Surrogate-model predictions

| compound | theory | remark | work of separation W_sep [J m⁻²] |
|---|---|---|---|
| F-43m YPtSb(110) on P-43m Cu3TaS4(110) | ML-predicted r²SCAN+rVV10 | - | 1.16 |
| WB(110) with an Ag(001) overlayer | ML-predicted r²SCAN+rVV10 | this method has passed no lab check, and failed one on pairs that react | 2.18 |
| fcc Co(100) on a ZrB12(100) substrate | ML-predicted r²SCAN+rVV10 | - | 4.5 |
| NdHg(100) on a TiTc(111) substrate | ML-predicted r²SCAN+rVV10 | - | 3.66 |
| PrPt2(110) on a NdRhO3(100) substrate | ML-predicted r²SCAN+rVV10 | this method failed a lab check: work of separation | 3.54 |
| NiSb(10-11) on a ThOTe(001) substrate | ML-predicted r²SCAN+rVV10 | this method failed a lab check: work of separation | 0.99 |
| Ta(110) on a Zr3O(0001) substrate | ML-predicted r²SCAN+rVV10 | - | 4.6 |
| Fm-3m Ca(111) on P4/mbm YB4(100) | ML-predicted r²SCAN+rVV10 | - | 2.34 |